Estimated by a model fitted to DFT

| crystal | theory | remark | result |
|---|---|---|---|
| Pt3Sn (111) on top of Y-terminated aluminium diboride-type YB2 (0001) | surrogate r2SCAN+rVV10 | this method has passed no lab check, and failed one on pairs that react | interface separation energy 3.78 J m⁻² |
| Al3Sc (111) on top of TaN-terminated TaN (11−21) (ε-TaN type) | surrogate r2SCAN+rVV10 | this method has passed no lab check, and failed one on pairs that react | interface separation energy 2.4 J m⁻² |
| Ba (110) on top of rock salt-type ScN (001) | surrogate r2SCAN+rVV10 | this method failed its lab check | interface separation energy 0.66 J m⁻² |
| TiSi2 (010) (Fddd) on top of SrMg2As2 (10-11) (P-3m1) | surrogate r2SCAN+rVV10 | this method failed a lab check: work of separation | work of separation per unit area 1.12 J m⁻² |
| Pm-3m TbMg(100) on Fm-3m ZrC(100) | surrogate r2SCAN+rVV10 | - | work of separation per unit area 2.26 J m⁻² |
| RuAl (110) on top of Al-terminated 211 MAX-type Ti2AlN (0001) | surrogate r2SCAN+rVV10 | this method has passed no lab check, and failed one on pairs that react | interface separation energy 4.09 J m⁻² |
| Im-3m Nb(111) on I4/mmm Sr4P2O(101) | surrogate r2SCAN+rVV10 | this method failed a lab check: work of separation | work of separation per unit area 1.72 J m⁻² |
| CdP2 (100) (Pna21) on top of CaCl2 (110) (Pnnm) | surrogate r2SCAN+rVV10 | - | work of separation per unit area 0.28 J m⁻² |
| Pm-3m YZn(100) on Fd-3m Ge(110) | surrogate r2SCAN+rVV10 | this method failed a lab check: work of separation | work of separation per unit area 2.81 J m⁻² |
| Bi3Se4 (0001) (R-3m) on top of Cu2GeTe3 (101) (Imm2) | surrogate r2SCAN+rVV10 | - | work of separation per unit area 0.55 J m⁻² |
| I4/mcm Ni2B(211) on F-43m BeSe(110) | surrogate r2SCAN+rVV10 | this method failed a lab check: work of separation | work of separation per unit area 1.27 J m⁻² |
| I4/mcm Zr2Si(101) on I-42d AgGaSe2(110) | surrogate r2SCAN+rVV10 | this method failed a lab check: work of separation | work of separation per unit area 2.08 J m⁻² |